These calculated values have been blurred a little, so none is exact

ferroelectric orthorhombic HfO2, nearest-neighbor pair of F on the O site and C replacing an O atom
functional: approximate HSE06
transition level above valence band (+2/+1): 2.97 eV

wurtzite GaN, Fe on Ga's site next to a vacancy of N
functional: approximate HSE06
energy of the 0/-1 transition above the valence band top: 2.91 eV